cubic CaS (100)/monoclinic Ga$_2$O$_3$ (100) interface by ML-r2SCAN+rVV10 with HSE06 band edges -> valence offset (film less substrate) 2.24 eV
BeIn$_{31}$As$_{32}$ (P-43m) by ML-r2SCAN, quasi-harmonic to first order -> mean linear thermal expansion at 300 K by r2SCAN 5.6 10⁻⁶/K
In$_{0.0625}$Ga$_{0.9375}$As$_{0.9375}$P$_{0.0625}$/Zn$_x$Mg$_{1-x}$Se (x = 0.9375) grown on GaAs(001) by ML-HSE06 + SOC (remark: this method failed a lab check) -> electron barrier from the first layer into the second 0.16 eV
La$_2$Ni$_4$Sb$_3$As (P-4m2) by ML-HSE -> estimated band gap 0.00 eV
amorphous Al70Hf18Si12 oxide by ML-r2SCAN+rVV10 (remark: a learned potential made the glass) -> Young's modulus 144 GPa
Na$_5$InTe$_3$ (P2$_1$/c), In-site vacancy (VIn), in the growth regime where the defect forms most readily by ML-r2SCAN+rVV10 with HSE06 band edges (remark: further charges may be stable) -> formation energy with Fermi level in mid gap 0.78 eV
P4/nmm SrHCl(001) on I-4 ZnIn2Te4(100) by ML-r2SCAN+rVV10 with HSE06 band edges -> valence offset (film less substrate) -0.85 eV
Y$_2$IrZn$_8$ (P4/mmm) by ML-r²SCAN -> estimated band gap 0.00 eV